Estimates, from a fitted model

Columns: ML-estimated volume per atom [Å³/atom]; ML-estimated melting temperature T_m [kelvin]; ML-estimated formation enthalpy per atom [eV atom⁻¹]
TbAgS2 | 22 1471 -1.53
Al12Tl7Cd | 22 651 0.09
BAu2C9N2Cl5F2 | 17.9 513 -0.15
Al2CuH4O2F8 | 9.6 810 -2.57
O2AgPb | 16.9 1218 -0.72
C7H5N2O2Re (No. 12) | 12.1 589 -0.11
CeSBrO4 | 16.1 1138 -2.45
LuFeAsO | 15.2 1829 -1.88
TbAlAu | 21 1671 -0.81
Ba3InPbS7 | 27 1331 -1.51
K2SrMnP2O8 | 13.8 1385 -2.76
SiP2H9NO | 11.4 351 -0.40
TeCo2O5 | 11.1 1638 -1.32
Nb4PbO11 | 12.8 1577 -2.65
SrGaGeH | 19.6 979 -0.48
Cs2TeH6SeO10 | 14.1 647 -1.26